Surrogate-model predictions

- F-43m CdS(110) on I-4 ZnIn2Te4(001): ML-r2SCAN+rVV10 work of separation 0.48 J/m²
- Cmce Ga(111) on P63mc InN(11-20): ML-r2SCAN+rVV10 (remark: this method failed a lab check: work of separation) work of separation 2.02 J/m²
- P6222 NbGe2(10-10) on Cmcm LaRh(010): ML-r2SCAN+rVV10 work of separation 2.61 J/m²
- I4̄2d MgGeP₂(001) on Cmc2₁ BaZnF₄(110): ML-r2SCAN+rVV10 work of separation 1.26 J/m²
- P63/mcm Ta5N6(10-10) on Pm-3m HoHg(100): ML-r2SCAN+rVV10 work of separation 4.4 J/m²
- Fm-3m HgF2(100) on P4mm BaTiO3(100): ML-r2SCAN+rVV10 work of separation 1.63 J/m²
- Cc BiScO3(010) on P-4m2 InGaP2(112) [zincblende (110)]: ML-r2SCAN+rVV10 work of separation 1.1 J/m²
- R3̄m RbNdO₂(101̄4) on I4̄ ZnGa₂S₄(100): ML-r2SCAN+rVV10 work of separation 0.64 J/m²